According to ML-HSE06 hybrid DFT, CdBeTe2 in Cm has a predicted least direct gap of 2.48 eV.
According to ML-r2SCAN+rVV10, GdOI in P4/nmm has a predicted least direct gap of 3.57 eV.